Output of a DFT surrogate

ML-r2SCAN with HSE06's shift run on a-Te78Ag22 (remark: a learned potential made the glass; this method failed a lab check) finished: predicted Eg (Tauc) = 0.35 eV
ML-r2SCAN+rVV10 run on ReSbO2F8 (P2_1/c) finished: electron band mass = 34 m0
ML-r2SCAN+rVV10 with HSE06 band edges run on HgFeTe2 (P-4m2), Au on Fe's site, in the growth that favours it most (remark: further charges may be stable) finished: formation energy ΔEf with the Fermi level at the center of the bandgap = 0.35 eV
ML-r2SCAN+rVV10 run on Y2InTe4 (Fd-3m) finished: unscreened plasma frequency = 2.17 eV
ML-r2SCAN+rVV10 run on a-Te31Si29Se22Ge18 (remark: a learned potential made the glass) finished: Young's modulus = 24.7 GPa
ML-r2SCAN meta-GGA run on a-ZnO–TiO2 (72 mol% ZnO, 28 mol% TiO2) (remark: a learned potential made the glass) finished: static relative permittivity = 17.6
ML-r2SCAN meta-GGA run on MoMn3C (P4/mmm) finished: unscreened plasma frequency = 3.11 eV
ML-r2SCAN+rVV10 run on Pm-3m Ti3AlC(100) on Pbca HfO2(010), fit 2 (remark: this method failed a lab check) finished: work of separation (WoS) = 2.75 J/m2
ML-r2SCAN+U and HSE06 run on WP4O12 (P-1) finished: εs = 6.14
ML-r2SCAN meta-GGA run on ordered Cd0.25Zn0.75O (C2/c) finished: E_form = -1.49 eV atom⁻¹
ML-r2SCAN+rVV10 run on monolayer α-In2Se3 (tetrahedral In down) on Rh(111) finished: energy per unit area to separate the interface into unrelaxed slabs = 1.24 J/m2
ML-r2SCAN with HSE06 band edges run on Sc5Si3 on GaAs(110) (remark: this method failed a lab check) finished: φBn = 0.42 eV